## BiTlLiK (R3m, No. 160), temperature: 300 K
ML-r²SCAN+rVV10 results
κ_L (isotopically pure): 1.05 W m-1 K-1

## Sb (R-3m, No. 166), isolated S solute atom
ML-r²SCAN+rVV10 results
solution energy relative to the elemental solute: 0.23 eV

## SScNi4P4 (P4/mmm, No. 123), (001) surface plane
ML-r²SCAN results
ΔE_H* (r2SCAN): 0.03 eV

## SnSi15C16 (Pm)
ML-HSE06+D3 results
formation enthalpy: -0.19 eV atom⁻¹

## β-Al0.5In0.5GaO3–β-AlIn0.5Ga0.5O3 heterointerface on β-Al1.5In0.5O3(010)
an ML model of a dielectric-dependent hybrid + spin-orbit coupling results
remark: this method failed a lab check
ΔE_v (β-Al0.5In0.5GaO3 relative to β-AlIn0.5Ga0.5O3): 0.27 eV

## cubic CdS(110) on top of Hf2N2S(0001)
ML-r²SCAN+rVV10 with HSE06 band edges results
ΔE_v (CdS relative to Hf2N2S): -0.62 eV

## Zr3Ac2K2Se10 (I4/mmm, No. 139)
ML-r²SCAN results
electron effective mass m*: 0.35 mₑ

## single-layer SnS/Pt3Sn(111)
ML-r²SCAN+rVV10 results
W_ad (unrelaxed): 1.67 J/m^2

## In3Sc13Te20S4 (P2, No. 3)
ML-r²SCAN+rVV10 results
total (electronic + ionic) dielectric constant: 19.3

## InTaO4(010) on top of SnO2(100)
ML-r²SCAN+rVV10 with HSE06 band edges results
ΔE_v (InTaO4 relative to SnO2): 0.53 eV

## TiO2(100) (P4_2/mnm) on top of WS2(0001)
ML-r²SCAN+rVV10 with HSE06 band edges results
ΔE_v (TiO2 relative to WS2): -2.71 eV

## Pt3Ag5Cd3Sr6 (R-3m, No. 166), (0001) surface plane
ML-RPBE results
ΔE_ads(CO) at the RPBE level: -0.70 eV